Estimates for ideal, clean interfaces

Crystal, Theory, Remark, W_sep [J m-2]
TaN(100) [Fm-3m]/C(111) [Fd-3m] interface, surrogate r2SCAN+rVV10, this method failed a lab check: work of separation, 5.25
C2/m Nb6C5(110) on P6/mmm YbSi2(11-20), surrogate r2SCAN+rVV10, -, 2.43
PtSn₂(110) [Fm-3m]/CaZrO₃(001) [Pnma] interface, surrogate r2SCAN+rVV10, this method failed a lab check: work of separation, 0.7
ZrNi₃(10-11) [P6₃/mmc]/AlGaN₂(010) [Pmc2₁] [wurtzite (10-10)] interface, surrogate r2SCAN+rVV10, this method failed a lab check: work of separation, 2.84